Estimates for ideal, clean interfaces

[estimated r2SCAN+rVV10] Fm-3m Au(100) on P4/mmm NbRu(110): work of interfacial separation = 3.74 J/m^2
[estimated r2SCAN+rVV10] Fm-3m GeTe(100) on Fm-3m KBr(100): work of interfacial separation = 0.19 J/m^2
[estimated r2SCAN+rVV10] film of Pb(110) on BeS(110) (remark: this method failed a lab check: work of separation): work of interfacial separation = 0.41 J/m^2
[estimated r2SCAN+rVV10] Im-3m Mo(111) on P21/m ZrTe3(10-1): work of interfacial separation = 2.59 J/m^2
[estimated r2SCAN+rVV10] film of Co2MnGa(100) on TlF(001) (remark: this method failed a lab check: work of separation): work of interfacial separation = 1.04 J/m^2
[estimated r2SCAN+rVV10] Fm-3m Ni(110) on P42/mnm ZnSb2O6(101) (remark: this method failed a lab check: work of separation): work of interfacial separation = 2.05 J/m^2
[estimated r2SCAN+rVV10] Au(111) on polar orthorhombic hafnia-type ZrO2(100) (remark: this method failed a lab check: a work of adhesion's change between two substrates): work of separation (WoS) = 0.71 J/m^2
[estimated r2SCAN+rVV10] film of Ba3SnO(100) on LaSe(100): work of interfacial separation = 0.99 J/m^2
[estimated r2SCAN+rVV10] film of Y2C3(100) on W2B(001): work of interfacial separation = 3.79 J/m^2
[estimated r2SCAN+rVV10] film of BeSe(110) on GaO2H(100): work of interfacial separation = 0.2 J/m^2
[estimated r2SCAN+rVV10] film of NdAlO3(10-14) on PrN(100): work of interfacial separation = 1.09 J/m^2
[estimated r2SCAN+rVV10] Al(001) on NbN(001) (remark: this method has passed no lab check, and failed one on pairs that react): work of separation (WoS) = 1.69 J/m^2